Approximate values from a learned model for real and hypothetical materials (not calculations).

* RhPt3Ga2 intermetallic [Pmc21, No. 26]: ML-DFT (r2SCAN) ρ·λ 18.9 ×10⁻¹⁶ Ω m²
* Sr2Hf4Nb3V3C4O24 [Im-3m, No. 229]: ML-DFT (r2SCAN) ρ·λ 227 ×10⁻¹⁶ Ω m²
* Sr2Y3Sc3Ga5Pt2 [P4mm, No. 99]: ML-DFT (r2SCAN) ρ·λ 32.5 ×10⁻¹⁶ Ω m²
* Ba3La3Si2Pt [Imm2, No. 44]: ML-DFT (r2SCAN) ρ·λ 50.4 ×10⁻¹⁶ Ω m²
* BaCo2Ga2 intermetallic [P4/nmm, No. 129]: ML-DFT (r2SCAN) ρ·λ 36.9 ×10⁻¹⁶ Ω m²
* Sc4RhZn2Ga intermetallic [R-3m, No. 166]: ML-DFT (r2SCAN) ρ·λ 16.7 ×10⁻¹⁶ Ω m²
* La3Y3Al8Cu2Ni [Pmmm, No. 47]: ML-DFT (r2SCAN) ρ·λ 26.3 ×10⁻¹⁶ Ω m²
* CaCr2Ir2 intermetallic [I4/mmm, No. 139]: ML-DFT (r2SCAN) ρ·λ 19.6 ×10⁻¹⁶ Ω m²
* FeRh5Al6 intermetallic [Immm, No. 71]: ML-DFT (r2SCAN) ρ·λ 24.7 ×10⁻¹⁶ Ω m²
* NiGeCu6 [P4/mmm]: ML-DFT (r2SCAN) ρ·λ 8.7 ×10⁻¹⁶ Ω m²
* Zr4Sc2N3P3 [C2/c, No. 15]: ML-DFT (r2SCAN) ρ·λ 22.1 ×10⁻¹⁶ Ω m²
* PbAs3 [R32]: ML-r²SCAN+rVV10 ρ·λ 32.9 ×10⁻¹⁶ Ω m²